Estimates for ideal, clean interfaces

ScB2 (10-11)/Cu3TaS4 (110) interface by ML-estimated r2SCAN+rVV10 (remark: this method failed a lab check: work of separation) -> work of separation 1.5 J/m²
Cmcm ZrGe2(021) on P4/mmm TiAl(001) by ML-estimated r2SCAN+rVV10 -> work of separation 3.6 J/m²
ZrN (100)/Nb3Al2C (100) interface by ML-estimated r2SCAN+rVV10 -> work of separation 3.2 J/m²
Fm-3m Fe3Al(110) on P63/mmc InGaO3(11-20) by ML-estimated r2SCAN+rVV10 (remark: this method failed a lab check: work of separation) -> work of separation 2.4 J/m²
HfSi (001)/ZnCN2 (110) interface by ML-estimated r2SCAN+rVV10 (remark: this method failed a lab check: work of separation) -> work of separation 1.1 J/m²
Fd-3m NdMg2(110) on I-42m Cu2ZnGeSe4(101) by ML-estimated r2SCAN+rVV10 (remark: this method failed a lab check: work of separation) -> work of separation 2.3 J/m²
Y (0001)/TiO2 (100) (rutile structure) by ML-estimated r2SCAN+rVV10 (remark: this method failed a lab check: a work of adhesion's change between two substrates) -> work of separation 2.6 J/m²
Ga (100)/Ni3C (01-12) interface by ML-estimated r2SCAN+rVV10 -> work of separation 3.5 J/m²
PrH2 (110)/Bi (0001) interface by ML-estimated r2SCAN+rVV10 -> work of separation 1 J/m²
TiAlN2 (001) [rock salt (100)]/La2O2S (0001) interface by ML-estimated r2SCAN+rVV10 (remark: this method failed a lab check: work of separation) -> work of separation 1.5 J/m²
LaOBr (001)/PbO (100) interface by ML-estimated r2SCAN+rVV10 -> work of separation 0.2 J/m²
Ta (110)/AlPO4 (10−12) (berlinite structure) by ML-estimated r2SCAN+rVV10 (remark: this method failed a lab check: a work of adhesion's change between two substrates) -> work of separation 1.8 J/m²
In (110)/TiAl3 (112) interface by ML-estimated r2SCAN+rVV10 -> work of separation 1.6 J/m²
ThRh3 (100)/rhombohedral GeTe (11-20) interface by ML-estimated r2SCAN+rVV10 (remark: this method failed a lab check: work of separation) -> work of separation 3.6 J/m²
Ti2C (100)/Cu3Au (100) interface by ML-estimated r2SCAN+rVV10 -> work of separation 3.2 J/m²
P4/nmm LaCuOSe(100) on Fm-3m PbSe(110) by ML-estimated r2SCAN+rVV10 -> work of separation 0.7 J/m²
Pm-3m TiRe(100) on P-421m AgYTe2(001) by ML-estimated r2SCAN+rVV10 (remark: this method failed a lab check: work of separation) -> work of separation 2.3 J/m²
I4/mmm TiH2(101) on Pm-3m Ti3AlC(100) by ML-estimated r2SCAN+rVV10 -> work of separation 2.8 J/m²
YGe (111)/ScVO4 (101) interface by ML-estimated r2SCAN+rVV10 (remark: this method failed a lab check: work of separation) -> work of separation 1.9 J/m²
C2/m Ni3Sn4(20-1) on P-3m1 HfS2(0001) by ML-estimated r2SCAN+rVV10 (remark: this method failed a lab check: work of separation) -> work of separation 0.5 J/m²
V3Si (100)/ZrSiO4 (110) interface by ML-estimated r2SCAN+rVV10 (remark: this method failed a lab check: work of separation) -> work of separation 1.5 J/m²
HfMo2 (100)/V2B3 (010) interface by ML-estimated r2SCAN+rVV10 -> work of separation 4.8 J/m²
PdCu3 (100)/ScSe (100) interface by ML-estimated r2SCAN+rVV10 -> work of separation 2 J/m²
Pm-3n Nb3Te(110) on Pm-3m YMg(110) by ML-estimated r2SCAN+rVV10 -> work of separation 2.9 J/m²